CaHBr (001)/CuInSe2 (110) heterointerface
functional: ML-r²SCAN+rVV10 with HSE06 band edges
conduction offset (film less substrate): 2.37 eV

PbTe (100)/GeS (100) heterointerface
functional: ML-r²SCAN+rVV10 with HSE06 band edges
conduction offset (film less substrate): -0.96 eV

R-3m Sr2NBr(0001) on P42/mnm SnO2(100)
functional: ML-r²SCAN+rVV10 with HSE06 band edges
conduction offset (film less substrate): 2.69 eV

CsBr (110)/BaTiF6 (10-10) heterointerface
functional: ML-r²SCAN+rVV10 with HSE06 band edges
conduction offset (film less substrate): 2.83 eV

Ge2ON2 (110)/Cs2HgO2 (001) heterointerface
functional: ML-r²SCAN+rVV10 with HSE06 band edges
conduction offset (film less substrate): -0.09 eV

P (010)/AgI (110) heterointerface, coincidence cell 3
functional: ML-r²SCAN+rVV10 with HSE06 band edges
conduction offset (film less substrate): -0.78 eV

Cmcm Gd3NbO7(100) on I41/a HfGeO4(103)
functional: ML-r²SCAN+rVV10 with HSE06 band edges
remark: 4f levels left out
conduction offset (film less substrate): -1.50 eV

cubic CdSe (100)/Dy2O3 (110) heterointerface
functional: ML-r²SCAN+rVV10 with HSE06 band edges
remark: 4f levels left out
conduction offset (film less substrate): -2.59 eV